Estimated by a model fitted to DFT

With surrogate HSE, we obtain for Au_i diffusion in monoclinic HfO2 [P2_1/c] (1+ charge state) a migration barrier of 2.51 eV.
With ML-predicted HSE, we obtain for Al on Si's site next to interstitial Li in alpha-quartz SiO2 [P3221] (remark: shallow levels aren't counted) a trap level Et − Ev (2−/0) of 7.54 eV.
With ML-predicted HSE, we obtain for a vacancy of O next to interstitial Cr in wurtzite BeO [P63mc] a complex binding energy ((Va_O-Cr_i)′′′ from Va_O′′ + Cr_i′, isolated defects minus complex) of 3.79 eV.
Calculations on the scandium-scandium pair (Sc_Zn–Sc_Zn) in zinc-blende ZnTe with estimated HSE (remark: shallow levels aren't counted) yield a trap level Et − Ev (0/2+) of 1.63 eV.